Rough figures, taken from calculations and perturbed at random

formula & system & theory & result \\
\hline
theta-Al$_{2}$O$_{3}$ & vacancy–H defect pair (V$_{\mathrm{Al}}$–H$_{\mathrm{i}}$) & approximate HSE06 & (−/2−) defect level above the top of the valence band 2.17 eV \\
ferroelectric orthorhombic HfO$_{2}$ & N–Si defect pair (N$_{\mathrm{O}}$–Si$_{\mathrm{Hf}}$) & approximate HSE06 & (+/−) defect level above the top of the valence band 2.48 eV \\